{"compound": "Hf2 Ir3 Y2", "space_group": "R-3m", "method": "ML-r²SCAN", "incompressibility [GPa]": 137}